Within ML-r2SCAN, WTa2O7 [C2/m] is found to have an estimated Eg of 0.0 eV.
Within ML-r2SCAN, ZnAl8Ca2Sr3Se18 [P-43m] (at T = 300 K) is found to have a phonon thermal conductivity of the isotopically pure crystal of 0.7 W/m·K.
Within ML-r2SCAN+rVV10, the (100) ordered ZnSnSb0.5As1.5 surface [C2] is found to have a surface formation energy of 0.7 J/m².
2L-HfNI was studied in ML-r2SCAN+rVV10 (remark: this method failed a lab check), where its work of adhesion (Wad) equals 0.28 J/m².
Within ML-r2SCAN, the (310) BeGeSn2As2 surface [Cmc2_1] is found to have a VBM depth below vacuum of 4.8 eV.
amorphous Ge69Mg31 oxide was studied in ML-HSE06 (remark: a learned potential made the glass), where its estimated electronic band gap taking tail states into account equals 4.5 eV.
Within ML-r2SCAN, FeGe4InGa2 [P4/mmm] is found to have a modulus of rigidity of 22 GPa.
Within ML-r2SCAN, the (20-21) Tl2Au3Pr surface [P6_3/mmc] is found to have a work function of 3.7 eV.
Within ML-HSE06 with spin–orbit coupling, the In0.1875Ga0.8125As0.5P0.5–Si1−xGex (x = 0.21875) heterointerface on Si0.71875Ge0.28125(001) (remark: this method failed a lab check) is found to have a band offset CBM(Si0.78125Ge0.21875) − CBM(In0.1875Ga0.8125As0.5P0.5) of -0.4 eV.
Within ML-r2SCAN, an Ag3Ti gate on a-HfO2, interfacial oxygen 2 nm⁻² (remark: a learned potential made the glass; this method failed a lab check) is found to have an effective metal work function of 4.0 eV.
Within ML-r2SCAN+rVV10 with HSE06 band edges, Sb on the Te site (SbTe) in Mg3TeSe2 [Cc] (under the most favorable growth conditions for the defect) (remark: further charges may be stable) is found to have an energy of defect formation with the Fermi level at the gap centre of 1.1 eV.
amorphous Zr59Ti41 oxide was studied in ML-r2SCAN (remark: a learned potential made the glass), where its low-frequency dielectric constant equals 26.
Within ML-r2SCAN, the (10-10) surface of MgZnSn [P63mc] is found to have a work function of 3.7 eV.
amorphous Y54Te46 oxynitride with 27% N was studied in an ML model of a learned potential, where its ρ_mass equals 5.1 g/cm³.
Within ML-HSE06, La on the Ba site (LaBa) in Bi2MgBa2 [Cmc2_1] (remark: further charges may be stable) is found to have a trap level Et − Ev (+1/0) of 1.0 eV.
Pt4Sn16NiCu3Ca8 [Imm2] was studied in ML-r2SCAN, where its bulk modulus B0 equals 65 GPa.
Within ML-r2SCAN, Sc2GeMo4O11 [P2_12_12_1] (temperature: 300) is found to have a lattice contribution to the thermal conductivity at room temperature (directional average, single isotope per element, r2SCAN + BTE) of 7 W/m·K.
Within ML-HSE06, Li on the Ge site (LiGe) in ScGeTe4 [P-1] (remark: further charges may be stable) is found to have a trap level Et − Ev (0/-1) of 0.1 eV.
Within ML-r2SCAN+rVV10 with HSE06 band edges, P4/mbm Nb3Si2(111) on Fm-3m K2O(110) (remark: this method failed a lab check) is found to have an n-SBH of 0.5 eV.
Vanadium on the Zn site in Fe2Zn4Te3Se3S [P1] was studied in ML-HSE06 (remark: further charges may be stable), where its trap level Et − Ev (0/-1) equals 1.6 eV.
AlNiSe4 [P2_1/c] was studied in ML-r2SCAN (remark: without LO-TO splitting), where its maximum zone-center phonon frequency (no LO-TO splitting) equals 329 1/cm.
Within ML-r2SCAN+rVV10 with HSE06 band edges, monolayer BiOI on Re(10-10) (remark: this method failed a lab check) is found to have an n-SBH of -0.5 eV.
AlZnNaS3 [Pmn2_1] was studied in ML-r2SCAN and r2SCAN+rVV10, where its ε∞ equals 4.2.
Within ML-r2SCAN, the (001) surface of ThMo2Si2C [P4/mmm] is found to have a N adsorption energy (r2SCAN) of -1.6 eV.